Calculated results with some random noise added

When a vacancy of O next to a vacancy of O in HfZrO4 (Pc) (an ordered alloy) is calculated with approximate HSE06, the charge-state transition level (+2/+1) referenced to the VBM is 3.26 eV.
We ran approximate HSE06 on a complex of N at an interstitial site and Si substituting for Hf (N_i–Si_Hf) in monoclinic HfO2 (P2_1/c) (remark: N_i can rearrange into a lower defect) and found that its association energy (positive = bound) for (Si_Hf-N_i)^{+1} formed from Si_Hf^{0} + N_i^{+1} is 1.69 eV.
When a complex of Fe substituting for Ga and F substituting for N (FeGa–FN) in wurtzite GaN is calculated with approximate HSE06, the association energy (positive = bound) for (F_N-Fe_Ga)^{+1} formed from F_N^{+2} + Fe_Ga^{-1} is 2.1 eV.
When a complex of S substituting for P and N substituting for P (SP–NP) in zinc blende InP is calculated with approximate HSE06, the association energy (positive = bound) for neutral defects is 0.12 eV.
We ran approximate HSE06 on a complex of a lattice vacancy and Ga on a lattice site (VSi–GaSi) in diamond cubic Si and found that its charge-state transition level (+1/0) referenced to the VBM is 0.32 eV.
We ran approximate HSE06 on a vacancy of O next to a vacancy of O in wurtzite BeO (P63mc) and found that its association energy (positive = bound) for (V_O-V_O)^{-2} formed from V_O^{-2} + V_O^{0} is 0.5 eV.
We ran approximate HSE06 on Ni migration by the interstitial mechanism in SiC (P63mc) (4H, charge 0) and found that its migration barrier in the (0 0 1) plane is 1.95 eV.
We ran approximate HSE06 on a complex of Cl substituting for O and Ca substituting for Al (ClO–CaAl) in α-Al2O3 (R-3c) and found that its association energy (positive = bound) for (Ca_Al-Cl_O)^{+2} formed from Ca_Al^{+1} + Cl_O^{+1} is 0.48 eV.